Machine-learning estimates for real and hypothetical materials (not first-principles results).

A carbon-for-phosphorus substitution (C_P) in Sr3Ga2P4 (C2/c) was studied in ML-r2SCAN with HSE06 band edges (remark: further charges may be stable), where its transition level above valence band (0/-1) equals 0.25 eV.
Within ML-r2SCAN with HSE06 band edges, Al on Si's site in SiS2 (P21/c) (remark: further charges may be stable) is found to have a transition level above valence band (0/-1) of 1.08 eV.
Within ML-DD-RSH-CAM, a hydrogen interstitial defect (H_i) in Na2Cr2O7 (P-3) (remark: further charges may be stable) is found to have a transition level above valence band (0/-1) of 4.57 eV.
Within ML-hybrid DFT (HSE06), a chlorine-for-oxygen substitution (Cl_O) in Sr4Nb2O9 (P6_3/m) (remark: further charges may be stable) is found to have a transition level above valence band (0/-1) of 4.37 eV.
A phosphorus-for-sulfur substitution (P_S) in B2S3 (P-62c) was studied in ML-hybrid DFT (HSE06) (remark: further charges may be stable), where its transition level above valence band (0/-1) equals 1.93 eV.
A dysprosium-for-antimony substitution (Dy_Sb) in RbSbTeO6 (P312) was studied in ML-r2SCAN+rVV10 with HSE06 band edges (remark: further charges may be stable; 4f levels left out), where its transition level above valence band (0/-1) equals 2.08 eV.
Within ML-hybrid DFT (HSE06), antisite oxygen on the chlorine sublattice (O_Cl) in AsB2O4Cl (P3_2) (remark: further charges may be stable) is found to have a transition level above valence band (0/-1) of 1.83 eV.
A vanadium-for-antimony substitution in AsSbS3 (P2/m) was studied in ML-hybrid DFT (HSE06) (remark: further charges may be stable), where its transition level above valence band (0/-1) equals 1.01 eV.
A vacancy on the copper sublattice (V_Cu) in Li3Co4Cu2As3S12 (I-42m) was studied in ML-hybrid DFT (HSE06) (remark: further charges may be stable), where its transition level above valence band (0/-1) equals 0.27 eV.
Within ML-hybrid DFT (HSE06), a phosphorus-for-tin substitution (P_Sn) in CdSnN2 (I-42d) (remark: further charges may be stable) is found to have a transition level above valence band (0/-1) of 1.43 eV.
Within ML-hybrid DFT (HSE06), an oxygen-for-selenium substitution (O_Se) in Zn8TeSe7 (F-43m) (remark: further charges may be stable) is found to have a transition level above valence band (0/-1) of 2.24 eV.
Within ML-r2SCAN+rVV10 with HSE06 band edges, a nitrogen-for-selenium substitution (N_Se) in CsAs2Se3 (Pnma) (remark: further charges may be stable) is found to have a transition level above valence band (0/-1) of 0.63 eV.
A vacancy on the silicon sublattice (V_Si) in K5Pr4Si4O16F (I-4) was studied in ML-r2SCAN with HSE06 band edges (remark: further charges may be stable; 4f levels left out), where its transition level above valence band (0/-1) equals 2.68 eV.
Within ML-r2SCAN with HSE06 band edges, a potassium-for-barium substitution (K_Ba) in Ba8Cd9CSe3S12 (P-31c) (remark: further charges may be stable) is found to have a transition level above valence band (0/-1) of 0.46 eV.
Within ML-r2SCAN with HSE06 band edges, Mg on Al's site in ScAl3O6 (Cc) (remark: further charges may be stable) is found to have a transition level above valence band (0/-1) of 1.31 eV.
Within ML-hybrid DFT (HSE06), Hg on Ge's site in Zn2Ge2AsP3 (C2) (remark: further charges may be stable) is found to have a transition level above valence band (0/-1) of 0.17 eV.